Rough figures, taken from calculations and perturbed at random

{"formula": "baddeleyite-type HfO2", "case": "complex of the Si-on-Hf substitution and the Y-on-Hf substitution at nearest-neighbour separation", "xc": "approximate HSE06", "remark": "some electrons of Si_Hf–Y_Hf(-2) may be the host's own", "binding energy associated with Si_Hf(-1) + Y_Hf(-1) → Si_Hf–Y_Hf(-2) [eV]": -0.08}
{"formula": "4H-SiC", "case": "interstitial H paired with the C_Si substitutional defect at nearest-neighbour distance", "xc": "approximate HSE06", "fixed-charge binding energy (q = +1) [eV]": 1.56}